formula	symmetry	case	theory	valence band maximum below the vacuum level [eV]
Gd2Si2O7	P-1	(101) surface, from the bulk band edges	ML-DFT-r2SCAN	7.05
(001) CaBi₂F₈ surface	C2/m, #12	from the bulk band edges	ML-DFT-r2SCAN	7.18